Estimated by a model fitted to DFT

estimated r2SCAN+rVV10 predicts that the Rb2SnCl6 (100) [Fm-3m]/SiO2 (100) [I-42d] interface has a work of separation (WoS) of 1.1 J/m². estimated r2SCAN+rVV10 predicts that the TiAl3 (112) [I4/mmm]/Nb (110) [Im-3m] interface has a work of separation (WoS) of 3.75 J/m². estimated r2SCAN+rVV10 predicts that the CaAg (001) [Cmcm]/HgCdTe2 (100) [P-4m2] [zincblende (110)] interface (remark: this method failed a lab check: work of separation) has a work of separation (WoS) of 1.58 J/m². estimated r2SCAN+rVV10 gives the NbSb2 (001) [C2/m]/BaMoO4 (101) [I4_1/a] interface (remark: this method failed a lab check: work of separation) a work of separation (WoS) of 1.23 J/m². estimated r2SCAN+rVV10 gives the BaMgF4 (010) [Cmc2_1]/MgAl2O4 (110) [Fd-3m] interface a work of separation (WoS) of 0.98 J/m². estimated r2SCAN+rVV10 predicts that the Zr3O (0001) [R-3c]/TaO2 (100) [P4_2/mnm] interface has a work of separation (WoS) of 3.07 J/m². estimated r2SCAN+rVV10 predicts that Im-3m Cr(110) on Cmme Pb2OClF(001) (remark: this method failed a lab check: work of separation) has a work of separation (WoS) of 1.3 J/m². estimated r2SCAN+rVV10 predicts that the Y2BiO2 (103) [I4/mmm]/AlGaAs2 (100) [P-4m2] [zincblende (110)] interface (remark: this method failed a lab check: work of separation) has a work of separation (WoS) of 0.94 J/m². estimated r2SCAN+rVV10 gives the PbZrO3 (001) [Pbam]/CuAlO2 (01-12) [R-3m] interface a work of separation (WoS) of 1.82 J/m². estimated r2SCAN+rVV10 gives the Pb (111) [Fm-3m]/SrRuO3 (010) [Pnma] interface a work of separation (WoS) of 1.55 J/m². estimated r2SCAN+rVV10 predicts that Fm-3m NdS(100) on I4/mcm Ta2B(001) has a work of separation (WoS) of 2.41 J/m². estimated r2SCAN+rVV10 predicts that Cd (0001) deposited on rock salt-structured ScN (001) (remark: this method failed its lab check) has an interfacial cleavage energy of 0.74 J/m².